Estimated by a model fitted to DFT

* Si, substitutional vanadium dopant neighboring a lattice vacancy: estimated HSE06 E_bind for (vanadium(Si)–V(Si))⁺¹ from vanadium(Si)⁺¹ + V(Si)⁰ (positive = bound) 1.41 eV
* c-In2O3, nitrogen replacing oxygen neighboring a sodium interstitial defect (N(O)–Na(i)): ML-predicted HSE06 E_bind for (N(O)–Na(i))⁺⁴ from N(O)⁺³ + Na(i)⁺¹ (positive = bound) -1 eV
* monoclinic HfO2, beryllium replacing hafnium neighboring an oxygen vacancy (BeHf–VO): estimated HSE06 E_bind for (Be(Hf)–V(O))⁻² from Be(Hf)⁻² + V(O)⁰ (positive = bound) 0.25 eV
* HfO4Zr [Pc], magnesium replacing zirconium neighboring titanium replacing zirconium (MgZr–TiZr), ordered alloy: ML-predicted HSE06 E_bind for Fermi level at the host's own trapped hole's level (positive = bound) 0.18 eV
* alpha-Al2O3, scandium replacing aluminum neighboring a beryllium interstitial defect (Sc(Al)–Be(i)): estimated HSE06 E_bind for neutral pair from neutral constituents (positive = bound) 0.79 eV
* beta-N4Si3 [P6_3/m], niobium replacing silicon neighboring zirconium replacing silicon (NbSi–ZrSi): estimated HSE06 E_bind for neutral pair from neutral constituents (positive = bound) 0.41 eV
* GaInO4Zn [P2/m], calcium replacing gallium neighboring tantalum replacing gallium (CaGa–TaGa), ordered alloy: surrogate HSE06 E_bind for (Ca(Ga)–Ta(Ga))⁺¹ from Ca(Ga)⁻¹ + Ta(Ga)⁺² (positive = bound) 0.87 eV
* beta-Ga2O3, molybdenum replacing gallium neighboring the gallium self-interstitial (Mo(Ga)–Ga(i)): ML-estimated HSE06 E_bind for (Mo(Ga)–Ga(i))⁺¹ from Mo(Ga)⁰ + Ga(i)⁺¹ (positive = bound) 0.74 eV
* InP, molybdenum replacing indium neighboring a phosphorus-on-indium antisite (MoIn–PIn): surrogate HSE06 E_bind for (Mo(In)–P(In))⁺³ from Mo(In)⁺¹ + P(In)⁺² (positive = bound) -0.26 eV
* low quartz (O2Si), germanium replacing silicon neighboring phosphorus replacing silicon (GeSi–PSi): estimated HSE06 E_bind for Fermi energy at the conduction band edge (positive = bound) 0.53 eV
* MgO [Fm-3m], Zr on Mg's site next to interstitial Na: ML-HSE06 E_bind for (Zr(Mg)–Na(i))⁰ from Zr(Mg)⁰ + Na(i)⁺¹ + e⁻ (positive = bound) 0.53 eV